Estimated by a model fitted to DFT

Li in an interstitial position next to a P-for-Ga substitution in wurtzite gallium(III) nitride (space group P6<sub>3</sub>mc, hexagonal) was studied in ML-HSE06, where its binding energy (positive if they attract) (between neutral defects) equals 0.58 eV. Within ML-predicted HSE06, a Cd-for-B substitution next to a Be-for-B substitution in h-boron nitride is found to have a binding energy (positive if they attract) (Fermi level at the valence band's top) of 1.32 eV. A Pt-for-Si substitution next to a Ge-for-Si substitution in 3C-silicon carbide (space group F-43m, cubic) was studied in estimated HSE06, where its binding energy (positive if they attract) (between neutral defects) equals -0.05 eV. Within surrogate HSE06, a Mg-for-Zr substitution next to a Be-for-Zr substitution in m-zirconium oxide (remark: shallow levels aren't counted) is found to have a transition level below conduction band (+1/0) of 4.58 eV. Ag on Ga's site next to Ag on In's site in InGaZnO4 (space group P2/m) (an ordered alloy) was studied in ML-HSE06, where its binding energy (positive if they attract) (Ag_Ga(+1) + Ag_In(0) → Ag_Ga–Ag_In(+1)) equals 0.44 eV. Within ML-predicted HSE06, Co in an interstitial position next to a vacancy on the N sublattice in w-aluminum nitride is found to have a binding energy (positive if they attract) (v_N(0) + Co_i(+1) → v_N–Co_i(+1)) of 1.61 eV. Within surrogate HSE06, C on Ge's site next to Zn on Ge's site in diamond-cubic Ge (space group Fd-3m) is found to have a binding energy (positive if they attract) (Fermi level at mid-gap) of 0.4 eV. P migration by the vacancy mechanism in HfO2 (space group P21/c) (monoclinic, on Hf's site, paired with a vacancy of Hf, charge -3) was studied in ML-predicted HSE06, where its migration barrier equals 4.73 eV. A Ta-for-Ga substitution next to a Si-for-Ga substitution in monoclinic gallia was studied in estimated HSE06 (remark: shallow levels aren't counted), where its transition level above valence band (+2/+1) equals 3.55 eV. A Ti-for-Si substitution next to a Na-for-Si substitution in beta-silicon nitride was studied in surrogate HSE06, where its binding energy (positive if they attract) (Na_Si(-1) + Ti_Si(0) → Na_Si–Ti_Si(-1)) equals 0.64 eV. Within ML-predicted HSE06, C on O's site next to Sb on Ge's site in rutile GeO2 (space group P42/mnm) is found to have a binding energy (positive if they attract) (C_O(-2) + Sb_Ge(+1) → C_O–Sb_Ge(-1)) of 1.51 eV. Within ML-estimated HSE06, a substitutional W impurity next to a substitutional As impurity in carbon (space group Fd-3m, cubic) (remark: shallow levels aren't counted) is found to have a transition level above valence band (+2/+1) of 1.76 eV. A Te-for-As substitution next to a Si-for-As substitution in zincblende gallium(III) arsenide was studied in ML-HSE06, where its binding energy (positive if they attract) (Fermi level at mid-gap) equals 0.28 eV. Within ML-estimated HSE06, a Si-for-W substitution next to a C-for-S substitution in 2H-tungsten disulphide is found to have a binding energy (positive if they attract) (Fermi level at the conduction band's bottom) of -0.75 eV. Ge on Sc's site next to interstitial Mn in cubic Sc2O3 (space group Ia-3) was studied in ML-predicted HSE06, where its binding energy (positive if they attract) (Ge_Sc(+1) + Mn_i(+4) → Ge_Sc–Mn_i(+5)) equals -0.51 eV. Within ML-predicted HSE06, Li in an interstitial position next to a Si-for-La substitution in rhombohedral lanthanum aluminum oxide (remark: shallow levels aren't counted) is found to have a transition level above valence band (+2/0) of 4.4 eV.